Estimates for ideal, clean interfaces

NbIr(101)/MgCN$_{2}$(11$\bar{2}$0) interface by ML-r2SCAN+rVV10 (remark: this method failed a lab check: work of separation) -> work of separation 1.3 J/m²
F-43m GaAs(110) on R-3m TlBiTe2(01-12) by ML-r2SCAN+rVV10 -> work of separation 0.6 J/m²
C49-type HfSi$_{2}$(111) covered by V(110) by ML-r2SCAN+rVV10 (remark: this method has passed no lab check, and failed one on pairs that react) -> work of separation 4.5 J/m²
AlInAs$_{2}$(100) [zincblende (110)]/BaWO$_{4}$(001) interface by ML-r2SCAN+rVV10 -> work of separation 0.9 J/m²
Cu(111)/BaAg$_{5}$(11$\bar{2}$1) interface by ML-r2SCAN+rVV10 -> work of separation 2.2 J/m²
Cr$_{5}$B$_{3}$(001)/CoAsS(100) interface by ML-r2SCAN+rVV10 (remark: this method failed a lab check: work of separation) -> work of separation 4 J/m²
P4/mbm V3B2(201) on Pm-3m CoAl(100) by ML-r2SCAN+rVV10 -> work of separation 5.8 J/m²
Rh(100)/CdF$_{2}$(111) interface by ML-r2SCAN+rVV10 (remark: this method failed a lab check: work of separation) -> work of separation 0.9 J/m²
Cd(0001)/Zr$_{3}$GeO$_{8}$(101) interface by ML-r2SCAN+rVV10 (remark: this method failed a lab check: work of separation) -> work of separation 0.9 J/m²
P63mc GaN(11-20) on R3c BiFeO3(11-20) by ML-r2SCAN+rVV10 -> work of separation 1.8 J/m²
TiGe$_{2}$(010)/Pd(111) interface by ML-r2SCAN+rVV10 -> work of separation 3.6 J/m²
YSi(010)/TaS$_{2}$(0001) interface by ML-r2SCAN+rVV10 -> work of separation 2.4 J/m²
Fm-3m CrN(100) on P4/nmm LaSF(001) by ML-r2SCAN+rVV10 -> work of separation 0.8 J/m²
LaRu$_{2}$(111)/Re(10$\bar{1}$0) interface by ML-r2SCAN+rVV10 -> work of separation 3.5 J/m²
CuAl2-type Ta$_{2}$Si(112) covered by Fe(110) by ML-r2SCAN+rVV10 (remark: this method has passed no lab check, and failed one on pairs that react) -> work of separation 4.4 J/m²
YGe(001)/Ti$_{2}$InN(0001) interface by ML-r2SCAN+rVV10 -> work of separation 2.9 J/m²